Task: estimate the ML-DFT-r2SCAN result for amorphous Sc0.55Ge0.45O1.05N0.45 (remark: a learned potential made the glass).
Answer: formation energy -2.32 eV/atom

Q: What does ML-r2SCAN+D3 give for amorphous Y19Ge42Te39 (at.%) (remark: a learned potential made the glass)?
A: The formation energy is -0.41 eV/atom.

Task: estimate the ML-DFT-r2SCAN result for amorphous (SiO2)0.675(Al2O3)0.238(Sc2O3)0.086 (remark: a learned potential made the glass).
Answer: formation energy -3.07 eV/atom

Q: What does ML-DFT-r2SCAN give for amorphous Si0.56Sc0.25Mg0.19O1.205N0.32 (remark: a learned potential made the glass)?
A: The formation energy is -2.68 eV/atom.

Task: estimate the ML-r2SCAN+D3 result for amorphous As19Sb12Ge69 (remark: a learned potential made the glass).
Answer: formation energy -0.04 eV/atom

Task: estimate the ML-DFT-r2SCAN result for amorphous (La2O3)0.299(MgO)0.584(SiO2)0.117 (remark: a learned potential made the glass).
Answer: formation energy -3.21 eV/atom

Task: estimate the ML-DFT-r2SCAN result for amorphous (SiO2)0.562(La2O3)0.25(MgO)0.187 (remark: a learned potential made the glass).
Answer: formation energy -3.30 eV/atom

Q: What does ML-DFT-r2SCAN give for amorphous Si61Mg39 oxynitride with 34% N (remark: a learned potential made the glass)?
A: The formation energy is -2.24 eV/atom.